* C2 Ca1 Ni8 Y1 in P6/mmm, #191: ML-r2SCAN E$_{form}$ -0.23 eV atom⁻¹